crystal & space group & method & ε$_{inf}$ \\
\hline
Al5C3N & P63mc & ML-HSE06 hybrid DFT & 6.26 \\
Cs$_3$At$_3$Br$_4$ & F$\bar{4}$3m & ML-r2SCAN and r2SCAN+rVV10 & 3.72 \\
BaCdW2O8 & I41/a & ML-HSE06 hybrid DFT & 3.47 \\
CdSi$_2$O$_6$ & C2/m & ML-HSE06 hybrid DFT & 2.90 \\